Read every value below as a machine-learned estimate of what the stated method would give, not as a calculation or measurement. Some random noise has been added.

Within ML-r2SCAN+rVV10, the film-substrate work of separation (including relaxation, with the impurity remaining on the surface where it is more stable) for the Al3Sc(111)/B-ended VB2(0001) (aluminium diboride structure) interface with a sheet density of 1.2e15 Cl atoms per cm² (remark: this method has passed no lab check, and failed one on pairs that react) comes to 0.3 J/m2.
With exchange and correlation described by ML-r2SCAN+rVV10, the relaxed separation work for Cd(0001)/rhenium diboride-type ReB2(10-10) with a sheet density of 2.8e14 P atoms per cm² between film and substrate (remark: this method has passed no lab check, and failed one on pairs that react) is about 1.73 J/m².
According to ML-r2SCAN+rVV10, the relaxed separation work (lower of the values for leaving the impurity on the film or on the substrate) for CuZn(110) bonded to TaSi2(11-21) (C40 structure) with an amount of N equivalent to 0.55 ML in between (remark: this method has passed no lab check, and failed one on pairs that react) equals about 1.1 J/m².
The ML-r2SCAN+rVV10 functional places the interfacial work of separation for CuPd(110)/α-cristobalite-type SiO2(111) with a sheet density of 1.2e15 F atoms per cm² between film and substrate (remark: this method failed a lab check: a work of adhesion's change between two substrates) at 1.0 J/m2.
In the case of Ag(111) on Mo-ended A15-type Mo3Si(001) with Zr at 0.20 monolayer coverage where the two meet (remark: not checked against measurements), the relaxed separation energy per unit area from ML-r2SCAN is 2.4 J/m².
Next is an interface holding S at 0.91 monolayer coverage between Cd(0001) and NiGe(111) (MnP structure) (remark: not checked against measurements), where ML-r2SCAN puts the relaxed film-substrate work of separation at 0.7 J/m².
Modelling the TiAl(101)/anti-CdI2-type Ta2C(01-12) junction incorporating C at 8.8 atoms per nm² (remark: this method has passed no lab check, and failed one on pairs that react) with ML-r2SCAN+rVV10, one finds that the relaxed work of separation is 3.7 J/m².
For Zn(0001) bonded to rutile-type SiO2(100) with S impurities at 1.1e15 cm⁻² in between (remark: not checked against measurements), we find the ML-r2SCAN relaxed interfacial work of separation to be 0.47 J/m².
Going by ML-r2SCAN+rVV10, the work of separation (relaxed separated slabs minus the joined interface, per unit area, with the impurity on its preferred side) for the Bi(0001)/Fe2P-type Pd2Si(0001) interface with an amount of O equivalent to 2/3 ML (remark: this method has passed no lab check, and failed one on pairs that react) should be about 0.95 J/m2.
With the ML-r2SCAN functional, the relaxed work of separation (cost per unit area of detaching the film, with the impurity on the more favourable face) for the Ru(0001)/BaSO4(100) (baryte structure) boundary decorated with Cl at 5.8 atoms per nm² (remark: not checked against measurements) works out to 0.0 J/m².
For the Cu(001)/SiC(11-20) (4H structure) interface after the addition of 7.5 atoms/nm² of F (remark: this method failed its lab check), we find the ML-r2SCAN+rVV10 relaxed work of separation to be 1.5 J/m².
The table lists the ML-r2SCAN+rVV10 relaxed work of separation (cost per unit area of detaching the film, with the impurity on the more favourable face) for the Cu(111)/bixbyite-type Y2O3(110) interface with H at 0.14 monolayer coverage (remark: this method failed a lab check: a work of adhesion's change between two substrates) as 1.0 J/m2.
Note on the Ir(001)-on-rock salt-type TiN(001) interface carrying 0.45 ML of B (remark: not checked against measurements): relaxed separation work with ML-r2SCAN is 1.9 J/m².
The short answer is that the ML-r2SCAN+rVV10 relaxed separation energy per unit area for an overlayer of Au(001) on CrB-type VB(111) with B at 2/3 monolayer coverage at the buried interface (remark: this method has passed no lab check, and failed one on pairs that react) is 2.9 J/m2.
The relaxed interfacial work of separation that ML-r2SCAN assigns to the Ta(110)/tetragonal zirconia-type ZrO2(001) junction incorporating an amount of S equivalent to 0.60 ML (remark: not checked against measurements) is 0.07 J/m².
System: the Au(001)/Fe2P-type Pd2Si(11-21) interface with N at a coverage of 0.53 ML (remark: not checked against measurements); functional: ML-r2SCAN; relaxed separation work (lower of the values for leaving the impurity on the film or on the substrate): 0.8 J/m².
For Sc(0001) in contact with TiSi-ended Ti5Si3(0001) (Mn5Si3 structure) across an interface containing Al at an areal density of 13.9 nm^-2 (remark: this method has passed no lab check, and failed one on pairs that react), ML-r2SCAN+rVV10 gives the work of separation after relaxation as 2.8 J/m².
The relaxed separation work obtained with ML-r2SCAN+rVV10 for CuZn(110) on rhombohedral MoB2-type MoB2(01-12) with C at a dose of 1.3e15 cm^-2 where the two meet (remark: this method has passed no lab check, and failed one on pairs that react) is 2.0 J/m².
